Machine-learning estimates, not calculations

With ML-estimated r²SCAN+rVV10, we obtain for Fm-3m Al(100) on P4132 Mo3Al2C(100) a W_sep of 3.4 J/m2.
With ML-estimated r²SCAN+rVV10, we obtain for hexagonal Hf(10-11) on a tetragonal Hf3Te2(001) substrate a W_sep of 1.6 J/m2.
With ML-estimated r²SCAN+rVV10, we obtain for I41md TaAs(001) on Fm-3m Ir(110) a W_sep of 5.7 J/m2.
Calculations on tetragonal HfSiS(001) on a hexagonal Be(10-11) substrate with ML-estimated r²SCAN+rVV10 yield a W_sep of 0.6 J/m2.
With ML-estimated r²SCAN+rVV10, we obtain for Pm-3m ScAl3(111) on R-3 CaSnF6(01-12) (remark: this method failed a lab check: work of separation) a W_sep of 0.8 J/m2.
With ML-estimated r²SCAN+rVV10, we obtain for cubic BeS(110) on a cubic Li2S(110) substrate a W_sep of 0.3 J/m2.
With ML-estimated r²SCAN+rVV10, we obtain for Fm-3m Au(111) on I-42m Cu2CdGeSe4(103) (remark: this method failed a lab check: work of separation) a W_sep of 1 J/m2.
Calculations on Fd-3m LaPt2(100) on Cmce CoGe2(111) with ML-estimated r²SCAN+rVV10 yield a W_sep of 2.6 J/m2.